Predictions of a model fitted to DFT for known or invented materials (not calculations):

ML-DFT (r2SCAN) predicts that rhombohedral La2Se3O12 (R-3c) has a VB1–VB2 splitting of 0.00 eV.
ML-r2SCAN+rVV10 gives trigonal CeAgCsBr6 (P-31c) a VB1–VB2 splitting of 0.00 eV.
ML-r2SCAN+rVV10 predicts that hexagonal MgDyCsSe3 (P63mc) has a VB1–VB2 splitting of 0.00 eV.
ML-DFT (r2SCAN) predicts that orthorhombic KSbO2H2 (Pnma) has a VB1–VB2 splitting of 0.00 eV.
ML-DFT (r2SCAN) predicts that monoclinic VAlY2O6 (P21/c) has a VB1–VB2 splitting of 0.00 eV.
ML-DFT (r2SCAN) predicts that monoclinic MnK3H7 (P21) has a VB1–VB2 splitting of 0.00 eV.
ML-DFT (r2SCAN) predicts that orthorhombic GdBS3 (Pna21) has a VB1–VB2 splitting of 0.00 eV.
ML-r2SCAN+rVV10 gives Ba(NH3)2I2 (C2/m) a VB1–VB2 splitting of 0.20 eV.
ML-DFT (r2SCAN) gives triclinic Mo2GaAgO8 (P1) a VB1–VB2 splitting of 0.13 eV.
ML-r2SCAN+rVV10 gives KTaBr6 (P-1) a VB1–VB2 splitting of 0.01 eV.
ML-DFT (r2SCAN) predicts that monoclinic SnNa2F6 (P21/c) has a VB1–VB2 splitting of 0.00 eV.
ML-DFT (r2SCAN) gives hexagonal Tb9Ag3H20Pt4 (P63/m) a VB1–VB2 splitting of 0.02 eV.
ML-r2SCAN+rVV10 gives Ba4TiAs4 (P42/nmc) a VB1–VB2 splitting of 0.00 eV.
ML-r2SCAN+rVV10 predicts that monoclinic C6Zn2CdN2O4 (Cc) has a VB1–VB2 splitting of 0.00 eV.
ML-DFT (r2SCAN) predicts that monoclinic AlCuTeO (Cc) has a VB1–VB2 splitting of 0.29 eV.
ML-r2SCAN+rVV10 gives orthorhombic YPaO6Zr (Cmce) a VB1–VB2 splitting of 0.20 eV.